{"compound": "triclinic Ir₁₄Cr₇Ta₇ScMg₇", "space_group": "P1̄, triclinic", "method": "ML-r2SCAN meta-GGA", "highest plasma frequency [eV]": 1.97}
{"compound": "Ti2RuRh9", "space_group": "P4/mmm", "method": "ML-r2SCAN meta-GGA", "highest plasma frequency [eV]": 5.25}
{"compound": "La3P2Te", "space_group": "P63/mmc", "method": "ML-r2SCAN meta-GGA", "highest plasma frequency [eV]": 3.35}
{"compound": "orthorhombic Zn₅Cu₂Sr", "space_group": "Immm, orthorhombic", "method": "ML-r2SCAN meta-GGA", "highest plasma frequency [eV]": 6.79}